Formula; Method; Remark; Estimated optical gap E_opt from Tauc extrapolation [eV]
amorphous P10Se84S6; ML-r²SCAN with HSE06's shift; "a learned potential made the glass; this method failed a lab check"; 1.50
amorphous Si52As13S22Se13; ML-r²SCAN with HSE06's shift; "a learned potential made the glass; this method failed a lab check"; 1.79
non-crystalline Te-Zr-Ti-O (cation ratio Te:Zr:Ti = 63:24:13); ML-r²SCAN with HSE06's shift; "a learned potential made the glass; this method failed a lab check"; 3.68
non-crystalline Si-Te (42 at.% Te, balance Si); ML-r²SCAN with HSE06's shift; "a learned potential made the glass; this method failed a lab check"; 1.07
non-crystalline titanium scandium oxide (Ti0.89Sc0.11O1.945); ML-r²SCAN with HSE06's shift; "a learned potential made the glass; this method failed a lab check"; 4.05
amorphous Si69Al31 oxynitride with 11% N; ML-r²SCAN with HSE06's shift; "a learned potential made the glass; this method failed a lab check"; 6.13
non-crystalline yttrium zirconium hafnium oxide (Zr/(Y+Zr+Hf) = 0.37, Hf/(Y+Zr+Hf) = 0.17); ML-r²SCAN with HSE06's shift; "a learned potential made the glass; this method failed a lab check"; 5.28
non-crystalline silicon aluminum hafnium titanium oxide (Al/(Si+Al+Hf+Ti) = 0.41, Hf/(Si+Al+Hf+Ti) = 0.11, Ti/(Si+Al+Hf+Ti) = 0.06); ML-r²SCAN with HSE06's shift; "a learned potential made the glass; this method failed a lab check"; 4.56